Machine-learning estimates, not calculations

{"formula": "α-quartz SiO2", "case": "calcium in place of one silicon atom next to interstitial oxygen", "xc": "ML-estimated HSE06", "stabilization energy of the pair in Ca_Si(-1) + O_i(0) → Ca_Si–O_i(-1) [eV]": 2.21}
{"formula": "4H-SiC", "case": "chlorine replacing a carbon atom beside silver on the carbon site", "xc": "ML-estimated HSE06", "pair binding energy at total charge +2 [eV]": 1.86}
{"formula": "m-HfO2", "case": "Si_O substitution paired with an extra, interstitial sodium atom", "xc": "ML-estimated HSE06", "charge-conserving binding energy for Si_O(-1) + Na_i(+1) → Si_O–Na_i(0) [eV]": 0.61}